The following values are all machine-learning estimates of the named functional's results, rather than calculations or measurements. Some random noise has been added.

For a defect pair in silicon with the Co_i defect next to Te on a host lattice site, the ML-HSE06 association energy (energy released on pairing, with all species neutral) is 0.7 eV.
For a defect pair in SiGe, ordered as zinc blende (the real alloy is random) with an extra W atom between lattice sites next to interstitial Sc, we find the ML-HSE06 binding energy (neutral pair relative to its separate neutral parts, positive if bound) to be 0.9 eV.
Going by ML-HSE06, the pair binding strength (energy by which the neutral pair lies below its separate neutral constituents) for the Sb_Si substitutional defect next to Mo on the Si sublattice in silicon should be about 1.33 eV.
For the segregation energy (best interface site versus semiconductor bulk, negative values favour pile-up) of Nb at an interstitial site at the interface between Pt2Ge and Si(001) (remark: an idealized interface), ML-r2SCAN yields -2.89 eV.
With exchange and correlation described by ML-r2SCAN, the bulk-to-interface transfer energy (dopant energy at the best interface site minus that in the semiconductor) for Sn on a host lattice site at the interface of Ir (fcc) on Si(110) (remark: an idealized interface) is -0.8 eV.
Density functional theory with ML-r2SCAN puts the interfacial segregation energy (energy at the preferred interface site, taking the semiconductor interior as zero) for S occupying one Si site at the junction of ZrC (rock salt) and Si(110) (remark: an idealized interface) at -3.0 eV.
In ML-HSE06, the defect-pair binding energy (all species neutral, positive for attraction) associated with the nearest-neighbour pair of an extra S atom between lattice sites and the Sb_N substitutional defect in wurtzite AlN is about 1.6 eV.
We consider a single Cd atom replacing Zn directly beside the B interstitial in ZnTe (F-43m), for which the ML-HSE06 pair binding strength (energy by which the neutral pair lies below its separate neutral constituents) is 0.4 eV.
Note that the ML-HSE06 pairwise binding energy for Si (Fd-3m) containing F occupying one Si site and an interstitial Nb atom as nearest neighbours (remark: all defects neutral) is 2.75 eV.
